Approximate values: calculated results with some random noise added.

[approximate HSE06 hybrid DFT] The metastable transition level ε(+4/+5) measured down from the CBM for a nitrogen–silicon defect pair (N(O)–Si(La)) in hexagonal La₂O₃ (remark: N_O–Si_La(+5) may not be converged) is 3.46 eV.
Within the approximate HSE06 hybrid DFT approximation, the metastable transition level ε(+3/+4) measured down from the CBM for nitrogen on the oxygen site (N(O)) in β-Ga₂O₃ (No. 12) takes the value about 3.19 eV.
Modelling a fluorine–magnesium defect pair (F(O)–Mg(Hf)) in monoclinic HfO₂ (No. 14) (remark: the host may rearrange around F_O–Mg_Hf(+1)) with approximate HSE06 hybrid DFT, one finds that the metastable transition level ε(0/+1) measured down from the CBM is about 4.2 eV.
The approximate HSE06 hybrid DFT data give the metastable transition level ε(-4/-3) measured down from the CBM for a strontium–tantalum defect pair (Sr(Hf)–Ta(Hf)) in ordered Hf₀.₅Zr₀.₅O₂ (No. 7, ordered mixed crystal) as about 0.39 eV.
Method: approximate HSE06 hybrid DFT; property: metastable transition level ε(+1/+2) measured down from the CBM; structure: a tin–tellurium defect pair (Sn(Ga)–Te(As)) in gallium arsenide (GaAs); value: -0.2 eV.
